Approximate values from a learned model for materials that may not exist (not calculations)

We ran ML-r2SCAN+rVV10 on melt-quenched amorphous 22Al$_2$O$_3$·39HfO$_2$·26.8SiO$_2$·12.2BaO (remark: a learned potential made the glass) and found that its Young modulus is 103 GPa.
When CsY6Au14 in P4/mmm is calculated with ML-r²SCAN, the K$_0$ is 62 GPa.
We ran ML-r2SCAN+rVV10 on melt-quenched amorphous Ba$_{18}$As$_{34}$Se$_{48}$ (remark: a learned potential made the glass) and found that its Young modulus is 20.9 GPa.
We ran ML-r²SCAN on melt-quenched amorphous 54SiO$_2$·24.8Al$_2$O$_3$·21.2Ta$_2$O$_5$ (remark: a learned potential made the glass) and found that its static relative permittivity ε$_r$ is 7.5.